# Machine-learning estimates for real and hypothetical materials (not simulated directly)

Formula	Space group	Case	Functional	Remark	Result
a-Zr42Te58	-	-	ML-DFT (r2SCAN)	a learned potential made the glass	static relative permittivity εr 20.3
ScTaC2 (scandium tantalum carbide)	R-3m, #166	-	ML-r2SCAN, quasi-harmonic to first order	-	direction-averaged linear expansion coefficient αL(300 K) computed with the r2SCAN functional 6.2 10⁻⁶/K
Li4MgS3 (lithium magnesium sulfide)	Cc, #9	-	ML-r2SCAN+U	-	predicted bandgap 4.06 eV
Pb (111)/single-layer PtTe2 contact	-	-	ML-r2SCAN+rVV10	-	unrelaxed work of separation W_sep 0.53 J m⁻²
Ge2ON2 (110) [Cmc21]/InP (110) [F-43m] interface	-	-	ML-r2SCAN+rVV10 with HSE06 band edges	-	VBM of Ge2ON2 relative to InP -1.83 eV
TaTi3N4	Pm-3m	-	ML-DFT (r2SCAN)	-	bulk resistivity at room temperature 21.1 uOhm cm
Th3C2	R-3m	-	ML-PBEsol with spin–orbit coupling	-	bulk resistivity at room temperature 49 uOhm cm
Mn5Sn2GeB6	P3m1	-	ML-DFT (r2SCAN)	-	elastic shear modulus 75 GPa
RbHoO2 (10-14) [R-3m] covered by GaP (110) [F-43m]	-	-	ML-r2SCAN+rVV10	this method failed a lab check	ideal work of separation 0.68 J m⁻²
Hf-Re-Al compound Hf2Re5Al3	R-3m, #166	-	ML-DFT (r2SCAN)	-	K0 226 GPa
RhAsSe	Pca21, #29	at 300 K	ML-DFT (r2SCAN)	-	lattice thermal conductivity without isotope scattering 21.8 W/(m K)
BeBiO2Cl	I4mm, #107	-	ML-DD-r2SCANH with spin-orbit coupling	-	predicted bandgap 4.47 eV